Estimated by a model fitted to DFT

Within surrogate r²SCAN+rVV10, P63/mmc Pr(0001) on Fm-3m Co2MnSi(110) is found to have a work of separation of 3.1 J m⁻².

Within surrogate r²SCAN+rVV10, Pm-3m HfRu(110) on Cc Cu2SnS3(010) (remark: this method failed a lab check: work of separation) is found to have a work of separation of 2.7 J m⁻².

P63/mmc Co(10-11) on P63/mmc Tl(0001) was studied in surrogate r²SCAN+rVV10, where its work of separation equals 2 J m⁻².

Within surrogate r²SCAN+rVV10, ZrOS(110)/perovskite CaSnO3(001) is found to have a work of separation of 1.7 J m⁻².

Within surrogate r²SCAN+rVV10, I-42d AgAlS2(101) on R3m BaTiO3(11-20) is found to have a work of separation of 1.1 J m⁻².

Im-3m Li(100) on R-3m BaSiF6(11-20) was studied in surrogate r²SCAN+rVV10 (remark: this method failed a lab check: work of separation), where its work of separation equals 0.7 J m⁻².

Within surrogate r²SCAN+rVV10, a film of Be(0001) on ZnGa2O4(001) (remark: this method failed a lab check: a work of adhesion's change between two substrates) is found to have a work of separation of 1.1 J m⁻².

Within surrogate r²SCAN+rVV10, Pnma TiSi(110) on P4132 Nb3Al2C(110) is found to have a work of separation of 3.8 J m⁻².

SrNbO3(100)/V2MoO8(010) was studied in surrogate r²SCAN+rVV10 (remark: this method failed a lab check: work of separation), where its work of separation equals 3.1 J m⁻².

TaN(10-10) [P-62m]/HoHg(111) was studied in surrogate r²SCAN+rVV10, where its work of separation equals 3.5 J m⁻².

Pnma ZrPtGe(001) on Fm-3m MgSe(100) was studied in surrogate r²SCAN+rVV10 (remark: this method failed a lab check: work of separation), where its work of separation equals 1 J m⁻².

Within surrogate r²SCAN+rVV10, RuO2(110)/Co2B(211) is found to have a work of separation of 2.5 J m⁻².

Within surrogate r²SCAN+rVV10, Ba3SiO5(110)/LiNbO2(0001) is found to have a work of separation of 1.6 J m⁻².

Bi4Se3(0001)/CaO2H2(0001) was studied in surrogate r²SCAN+rVV10 (remark: this method failed a lab check: work of separation), where its work of separation equals 0.2 J m⁻².

Ag(111)/PdSe2(001) was studied in surrogate r²SCAN+rVV10 (remark: this method failed a lab check: work of separation), where its work of separation equals 0.9 J m⁻².

Within surrogate r²SCAN+rVV10, IrO2(100)/InGaSb2(100) [zincblende (110)] (remark: this method failed a lab check: work of separation) is found to have a work of separation of 2.1 J m⁻².

a film of TiN(001) on SnO2-terminated BaSnO3(001) was studied in surrogate r²SCAN+rVV10 (remark: this method failed a lab check: a work of adhesion's change between two substrates), where its work of separation equals 2.1 J m⁻².

Within surrogate r²SCAN+rVV10, Nb2C(100)/TeO2(101) (remark: this method failed a lab check: work of separation) is found to have a work of separation of 3.3 J m⁻².

Within surrogate r²SCAN+rVV10, a film of Al(001) on MoB2(10−14) (remark: this method has passed no lab check, and failed one on pairs that react) is found to have a work of separation of 2.9 J m⁻².

Within surrogate r²SCAN+rVV10, P63/mmc Ti3Al(10-10) on I41md TaP(001) is found to have a work of separation of 4.7 J m⁻².

Within surrogate r²SCAN+rVV10, TaC(100)/tetragonal GeO2(100) (remark: this method failed a lab check: work of separation) is found to have a work of separation of 1.7 J m⁻².

P42/mnm Bi2MgO6(101) on P-3m1 TiS2(0001) was studied in surrogate r²SCAN+rVV10, where its work of separation equals 0.5 J m⁻².

Within surrogate r²SCAN+rVV10, P63/mcm Zr5Al3C(10-10) on Fm-3m Al(110) is found to have a work of separation of 2.7 J m⁻².

Within surrogate r²SCAN+rVV10, Cu6Sn5(100)/InS(100) (remark: this method failed a lab check: work of separation) is found to have a work of separation of 0.6 J m⁻².

Pnma ZrPtGe(001) on Pm-3n V3Ge(111) was studied in surrogate r²SCAN+rVV10, where its work of separation equals 4.4 J m⁻².

P21/c Ba2Bi2O5(10-1) on Pnnm RuP2(010) was studied in surrogate r²SCAN+rVV10, where its work of separation equals 0.5 J m⁻².

Zr2InN(0001)/DyH2(111) was studied in surrogate r²SCAN+rVV10, where its work of separation equals 2.3 J m⁻².

Within surrogate r²SCAN+rVV10, TiSi2(010) [Fddd]/PbF2(110) (remark: this method failed a lab check: work of separation) is found to have a work of separation of 0.9 J m⁻².

Within surrogate r²SCAN+rVV10, LaSe(100)/NiSb(10-11) is found to have a work of separation of 1.9 J m⁻².

Within surrogate r²SCAN+rVV10, Si(100)/BaMoO4(001) is found to have a work of separation of 1.1 J m⁻².

Within surrogate r²SCAN+rVV10, Pd(100)/GeAsSe(001) (remark: this method failed a lab check: work of separation) is found to have a work of separation of 1.8 J m⁻².

Within surrogate r²SCAN+rVV10, Rb2O(100)/NaHF2(01-12) is found to have a work of separation of 0.2 J m⁻².